Ca2GeS4 (Pnma), Ge on S's site by ML-hybrid DFT (HSE06) (remark: further charges may be stable) => transition level above valence band (+1/0) 1.93 eV